A fitted model's guesses for known or invented materials:

With ML-r²SCAN, we obtain for V2Cr6AsN (No. 26) an estimated electronic band gap of 0.00 eV.